Rough figures, taken from calculations and perturbed at random

monoclinic HfO2 in P21/c, Nb atom occupying a Hf site paired with a vacant O site
functional: approximate HSE06
binding energy (positive if they attract) (Nb_Hf(+1) + v_O(+2) → Nb_Hf–v_O(+3)): -0.62 eV